PuTl₂IrO₇ (I-42m)
functional: ML-r²SCAN
formation energy: -1.5 eV per atom

NbSi₂ (0001) [P6₂22] on BaMoO₄ (101) [I4₁/a]
functional: ML-r2SCAN+rVV10
remark: this method failed a lab check
work of separation: 0.7 J/m²

LiPr2NbO6 (P21/c)
functional: ML-r²SCAN
electron effective mass: 2.7 electron masses

Sb₄S₃ (R-3m)
functional: ML-r2SCAN+rVV10
remark: without LO-TO splitting
highest zone-center phonon: 262 cm⁻¹

Au₂ZrTe₃ (C2/m), interchange of one Au atom and one Zr atom, charge: 0
functional: ML-r2SCAN+rVV10
energy to exchange two nearby atoms: 1.8 eV

As₀.₂₁Te₀.₄₃S₀.₃₆ glass
functional: ML-r2SCAN+D3
remark: a learned potential made the glass
formation energy: 0.0 eV/atom

amorphous Zr46Si38N9Hf7 oxide
functional: ML-r2SCAN with HSE06's shift
remark: a learned potential made the glass; this method failed a lab check
estimated Tauc gap: 5.0 eV

La₂ZnAg₃Bi₂O₉ (I4mm)
functional: ML-r²SCAN
shear modulus: 32 GPa